Within ML-r2SCAN, averaged at 300 K, over all directions, Mg5Cd5Te6S4 in P-4m2 is found to have an average hole effective mass of 0.64 m0. Within ML-r2SCAN, the NbIr3–Ge(100) interface is found to have a γ_int of 1.07 J/m^2. Be2TiO5 in P-1 was studied in ML-r2SCAN+U, where its formation energy per atom equals -2.65 eV atom⁻¹. the AuCu3–diamond(111) interface was studied in ML-r2SCAN, where its γ_int equals 3.90 J/m^2. amorphous Si54N27H19 at 2.211 g/cm³ was studied in ML-r2SCAN+rVV10 (remark: a learned potential made the glass), where its E-modulus equals 108 GPa. Fr2GeOS2 in C2/m was studied in ML-r2SCAN, where its high-frequency dielectric constant equals 3.34. TiCr3 in Fm-3m was studied in ML-r2SCAN, where its ρ(300 K) equals 19.5 μΩ cm. Within ML-r2SCAN, Co24Ni2Ir3Rh16 in I4/mmm is found to have a plasma frequency of 4.76 eV. LaP4SeS in P-1 (300 K) was studied in ML-r2SCAN, where its isotopically pure κ_ph equals 2.49 W/(m·K). a-Sm0.6Zr0.4O1.7/GaN was studied in ML-r2SCAN with hybrid band edges (remark: a learned potential made the glass; this method failed a lab check; 4f levels left out), where its electron tunneling barrier equals 1.46 eV. The V_{O}^0 defect in Y2Cr2Ga2SiTe2O17 in P6_322 (O-rich conditions) was studied in ML-r2SCAN, where its defect formation energy equals 3.05 eV. Ra3Co2Cl12 in P-3m1 was studied in ML-r2SCAN, where its formation energy per atom equals -1.93 eV atom⁻¹. Within ML-r2SCAN, Ag2HgTiS4 in I-42m is found to have a formation energy per atom of -0.62 eV atom⁻¹. Fe4Ir3 in C2/m was studied in ML-r2SCAN, where its formation energy per atom equals -0.09 eV atom⁻¹. Within ML-r2SCAN+rVV10, a film of anti-ThCr2Si2-type La2BiO2(101) on tetragonal SrS2(001) (remark: this method failed a lab check) is found to have an interface separation energy of 1.45 J/m^2. Interstitial Pr diffusion in Pr2HoTaN4 in C2/c (path: the easiest) was studied in ML-r2SCAN on a learned potential's paths, where its E_mig equals 0.75 eV. Within ML-r2SCAN with HSE06's shift, amorphous Si85N15 oxide (remark: a learned potential made the glass; this method failed a lab check) is found to have a predicted Tauc bandgap E_g of 6.55 eV. Cs4Sc4SbP7O28 in P1 was studied in ML-HSEsol, where its predicted bandgap energy equals 5.56 eV. Within ML-r2SCAN, the (112) surface plane of RbCaGa2 in P4/mmm is found to have a work function of 2.39 eV. C12H7N2O7Pr in Cc was studied in ML-r2SCAN+rVV10, where its electron effective mass m* equals 6.4 m0. Within ML-r2SCAN, the V_{Ni}^0 defect in PuNi2Ge2 in P4/nmm (Ni-rich conditions) is found to have a defect formation energy of 1.13 eV. The (310) surface of SrRh2Zn4 in P42/mnm was studied in ML-r2SCAN, where its work function equals 3.55 eV. Within ML-r2SCAN, Hf3Ba on amorphous ZrO2 with 4.5 O/nm² between them (remark: a learned potential made the glass; this method failed a lab check) is found to have an effective gate work function φ_m,eff of 3.45 eV. Within ML-r2SCAN+rVV10, Rb2LaPuTe4 in P2/c is found to have a bulk modulus of 27.5 GPa. cubic HfN(100) on top of hexagonal CdSe(0001)A was studied in ML-r2SCAN+rVV10 with HSE06 band edges (remark: this method failed a lab check), where its Φ_Bn equals -0.28 eV. Within ML-r2SCAN+rVV10 with HSE06 band edges, B2 HoMg(110) on top of α-NdB3O6(10-1) (remark: this method failed a lab check; 4f levels left out) is found to have a Φ_Bn of 2.40 eV. Within ML-r2SCAN+rVV10, a film of orthorhombic perovskite NaMgF3(010) on rhombohedral RbNdS2(10-14) (remark: this method failed a lab check) is found to have an interface separation energy of 0.81 J/m^2. Sc8Bi7Te9 in Cmm2 was studied in ML-r2SCAN+rVV10, where its modulus of elasticity in shear equals 32.6 GPa. Ca3MgTe2Pt2 in P-3m1 was studied in ML-r2SCAN+rVV10 (remark: without LO-TO splitting), where its highest phonon wavenumber at q = 0 (without LO–TO splitting) equals 260 1/cm. Within ML-r2SCAN, quasi-harmonic to first order, LaSn6Ru3IrTe6 in R-3 is found to have a r2SCAN-calculated average linear thermal expansivity at room temperature of 10.2 ppm/°C. glassy Al–Si–La–Ta–O (23.9 at.% Al, 5.2 at.% Si, 4.1 at.% La, 4.1 at.% Ta and 62.7 at.% O) was studied in ML-r2SCAN (remark: a learned potential made the glass), where its predicted bandgap with tail states equals 4.09 eV. Within ML-r2SCAN, Cd2GaF7 in P2_1/c is found to have a formation energy per atom of -2.65 eV atom⁻¹.